{"compound": "AgGa14B", "space_group": "P4/mmm", "method": "ML-r2SCAN", "permittivity at 633 nm (ε1)": -47.7}
{"compound": "SrLa2TiO6", "space_group": "P1", "method": "ML-r2SCAN", "electron density of states mass [m_e]": 7.7}